# A fitted model's guesses for real and hypothetical materials (not calculations)

Task: estimate the ML-DFT-r2SCAN result for a (201)-oriented surface of Sn₂Zr₂Hf [P4/mbm, no. 127].
Answer: specific surface energy 1.46 J m⁻²

Q: What does ML-DFT-r2SCAN give for the (210) surface of AuSb2O6 [P21/c]?
A: The specific surface energy is 0.88 J m⁻².